Properties predicted by machine learning

amorphous Lu22.7B22.7O27.3N27.3 / ML-r2SCAN with HSE06's shift (remark: a learned potential made the glass; this method failed a lab check) / predicted Tauc-plot optical bandgap 3.97 eV
tetragonal Bi2OS2 (P4/nmm), hydrogen interstitial (H_i) / an ML model of the study of a defect (r2SCAN+rVV10, against HSE06's band edges) (remark: further charges may be stable) / defect formation enthalpy at mid-gap EF under the growth conditions most favourable to the defect 0.53 eV
P4132 Mo3Al2C(100) on Cmc21 Si2N2O(010), fit 2 / ML-r2SCAN+rVV10 with HSE06 band edges (remark: this method failed a lab check) / n-type barrier height 3.74 eV
Li3SbO4 (I-43m) / ML-r²SCAN / ε(0) 12.5
InGaO3 (P63cm), (11-20) surface / ML-r²SCAN / valence band maximum below the vacuum level 6.56 eV
Na3Ti8B18 (R-3m), (01-18) surface / ML-RPBE / ΔE_ads(OH) at the RPBE level -1.85 eV
Cd2GeSnP4 (I-4), Ge vacancy, in the growth that favours it most / ML-r2SCAN with HSE06 band edges (remark: further charges may be stable) / ΔHf (EF = E_VBM + Eg/2) 1.54 eV
TlO(OH) (P21/c), (010) surface / ML-r2SCAN+rVV10 / valence band maximum below the vacuum level 6.79 eV
Ni(001) on YAlO3(100) (orthorhombic perovskite structure) / ML-r2SCAN+rVV10 with HSE06 band edges / n-type barrier height 3.29 eV
rhombohedral BaSn2As2 (R-3m) / ML-vdW-DF3-opt2 / predicted electronic band gap 0.00 eV
monoclinic Pt4SbGe2Si (P21), (001)-oriented surface / ML-GGA-PBEsol / E_vac − EF 4.66 eV
junction between lead titanate and K0.5Ag0.5Nb0.5Sb0.5O3 on a (001) PrScO3 substrate / an ML model of a dielectric-dependent hybrid with spin–orbit coupling (remark: this method failed a lab check) / valence band step from the second layer to the first layer 1.05 eV